Machine-learning estimates, not calculations

## Fm-3m SrS(100) on Pbcn Rh2S3(100)
ML-estimated r2SCAN+rVV10 results
work of interfacial separation: 1.14 J m⁻²

## Co(0001) on top of LiGaO2(100)
ML-estimated r2SCAN+rVV10 results
remark: this method failed a lab check: a work of adhesion's change between two substrates
work of separation (WoS): 1.81 J m⁻²

## TiAl3-type NbGa3(001) grown on B2 HoHg(100)
ML-estimated r2SCAN+rVV10 results
work of interfacial separation: 3.01 J m⁻²

## cubic HfRu(111) grown on trigonal Ni2In3(01-11)
ML-estimated r2SCAN+rVV10 results
work of interfacial separation: 3.51 J m⁻²

## cubic ScPt3(100) grown on B2 PrHg(110)
ML-estimated r2SCAN+rVV10 results
work of interfacial separation: 3.41 J m⁻²

## tetragonal Pt3Ge(112) grown on MgCu2-type YPt2(110)
ML-estimated r2SCAN+rVV10 results
work of interfacial separation: 4.23 J m⁻²

## α-Ga(111) grown on orthorhombic YCuS2(001)
ML-estimated r2SCAN+rVV10 results
remark: this method failed a lab check: work of separation
work of interfacial separation: 0.66 J m⁻²

## face-centered cubic Al(110) grown on cubic TiPtGe(110)
ML-estimated r2SCAN+rVV10 results
remark: this method failed a lab check: work of separation
work of interfacial separation: 2.55 J m⁻²

## Pm-3m HoRh(110) on P63mc Ru7B3(11-20)
ML-estimated r2SCAN+rVV10 results
work of interfacial separation: 3.96 J m⁻²

## hexagonal WB2(0001) grown on orthorhombic Sb2S3(100)
ML-estimated r2SCAN+rVV10 results
remark: this method failed a lab check: work of separation
work of interfacial separation: 2.76 J m⁻²

## cubic KCl(110) grown on monoclinic Ta2O5(100)
ML-estimated r2SCAN+rVV10 results
work of interfacial separation: 0.45 J m⁻²

## M'-type GdTaO4(001) grown on B2 TlCl(100)
ML-estimated r2SCAN+rVV10 results
work of interfacial separation: 0.35 J m⁻²

## orthorhombic KO(111) grown on rhombohedral AlF3(0001)
ML-estimated r2SCAN+rVV10 results
work of interfacial separation: 0.52 J m⁻²

## cubic LaB6(111) grown on MAX-phase Ti2GaN(0001)
ML-estimated r2SCAN+rVV10 results
work of interfacial separation: 3.93 J m⁻²

## B2 TmTl(100) grown on fcc Cu(100)
ML-estimated r2SCAN+rVV10 results
work of interfacial separation: 3 J m⁻²

## AgMg(110) on top of anatase-type TiO2(101)
ML-estimated r2SCAN+rVV10 results
remark: this method failed a lab check: a work of adhesion's change between two substrates
work of separation (WoS): 0.98 J m⁻²